Surrogate-model predictions for real and hypothetical materials:

compound	symmetry	functional	remark	result
amorphous Co63B14Bi11Fe12	-	ML-r²SCAN	a learned potential made the glass	density 9.0 g/cm³
(0001) Ir3Al2 surface	P-3m1, no. 164	ML-r²SCAN	-	work function 5.1 eV
Ir(111) on VB(111) (CrB structure)	-	ML-r²SCAN+rVV10	this method failed a lab check	work of separation 5.3 J/m²
KPaSbP6O20	P-1, no. 2	ML-r²SCAN+rVV10	-	mean electron effective mass 12 m_e